Fe4TeMo3 (111) surface [Pmmm]
functional: ML-RPBE
hydrogen adsorption energy calculated with the RPBE functional: -0.65 eV

amorphous Se66Te18In10Ge6
functional: ML-r2SCAN+rVV10
remark: a learned potential made the glass
energy of formation ΔE_f: -0.13 eV per atom

film of Pt(001) on KBr(001)
functional: ML-r2SCAN+rVV10 with HSE06 band edges
barrier height Φ_Bn: 2.69 eV

CrH2(110) (Fm-3m)/tetragonal NdSF(001) stack
functional: ML-r2SCAN+rVV10 with HSE06 band edges
remark: this method failed a lab check; 4f levels left out
barrier height Φ_Bn: -0.17 eV

MgS (0001) surface [P6_3/mmc]
functional: an ML model of the study of adsorption in HSE06 (starting from r2SCAN's structures)
E_ads(O) from HSE06: 2.19 eV

InEr7Cs24Br48 [I-42m]
functional: ML-r2SCAN+rVV10
bulk modulus B_0: 14.9 GPa

Al4Mo2Yb (101) surface [I4/mmm]
functional: ML-r2SCAN
vacuum work function: 3.48 eV

a-SiO2–crystalline AlRu interface
functional: ML-r2SCAN
remark: a learned potential made the glass
rigid work of separation: 1.12 J/m^2

Cs10As2Se8ICl3 [Cm]
functional: ML-HSEsol
ΔH_f: -1.29 eV per atom

C13H10N4S [P-43m]
functional: ML-r2SCAN+rVV10
hole eff. mass: 9.6 m0

ZrSc6C7 [I4/mmm]
functional: ML-r2SCAN
bulk modulus B_0: 162 GPa

TaFeLaCaO6 [Pc]
functional: ML-HSE06
electronic dielectric constant: 4.34

Pd in Rh at 800 K
functional: ML-r2SCAN
grain-boundary segregation free energy ΔG_seg: -0.24 eV

amorphous SrO-HfO2 (41 mol% HfO2, balance SrO)
functional: ML-r2SCAN+rVV10
remark: a learned potential made the glass
energy of formation ΔE_f: -3.44 eV per atom

Na4GeS4 [P-42_1c]
functional: ML-HSE06
predicted energy band gap: 3.61 eV

Ni4FeTi4B3Sb [C222]
functional: ML-r2SCAN+rVV10
ΔH_f: -0.58 eV per atom

BaCsAs2P [I-42m], temperature: 300
functional: ML-r2SCAN+rVV10
direction-averaged phonon thermal conductivity of the isotopically pure crystal at 300 K from the Boltzmann transport equation with r2SCAN: 0.50 W m-1 K-1

AlRhNb6 [Pm-3]
functional: ML-r2SCAN
G: 85 GPa

film of In(101) on Li3PO4(110)
functional: ML-r2SCAN+rVV10
remark: this method failed a lab check
work of separation (WoS): 0.31 J/m^2

La31Sb (310) surface [Pm-3m]
functional: ML-r2SCAN
vacuum work function: 2.89 eV

AlZnLa2O6 [R-3], neutral oxygen-site vacancy, O-rich chemical potentials
functional: ML-r2SCAN
formation energy: -0.07 eV

PtSi2 (111) surface [Fm-3m]
functional: ML-r2SCAN
surface energy γ: 0.84 J/m^2

Ga2SrGe2O8 [P2_1/c], germanium-site tin
functional: ML-HSE06
remark: further charges may be stable
(0/-1) defect level above the top of the valence band: 4.99 eV

TaScO4 [P2/c], tantalum on the scandium site
functional: ML-DD-RSH-CAM
remark: further charges may be stable
(0/-1) defect level above the top of the valence band: 6.17 eV

InZr2Sc (100) surface [I4/mmm]
functional: ML-r2SCAN+rVV10
surface energy γ: 1.70 J/m^2

Y4Ni13C4 [Cmmm]
functional: ML-r2SCAN
bulk modulus B_0: 167 GPa

Ra2InTaO6 [Fm-3m]
functional: ML-r2SCAN
electron band mass: 1.50 m0

Ca2Cu3SbO6 [R-3c]
functional: ML-r2SCAN
electronic dielectric constant: 4.50

Al4GeO8 [C2/m], platinum interstitial
functional: an ML model of the study of a defect (r2SCAN, against HSE06's band edges)
remark: further charges may be stable
defect formation energy E_f (E_F at midgap, most favorable chemical potentials): 4.23 eV

In3Au2Tb3 (11-21) surface [P-62m]
functional: ML-RPBE
carbon adsorption energy calculated with the RPBE functional: 2.71 eV

Ni3SnO5 [P21/c], neutral Sn vacancy, Sn-rich
functional: ML-r2SCAN+U
formation energy: 8.11 eV

amorphous MgO-doped HfO2 (5 mol% MgO)
functional: ML-r2SCAN+rVV10
remark: a learned potential made the glass
Young's modulus of elasticity: 151 GPa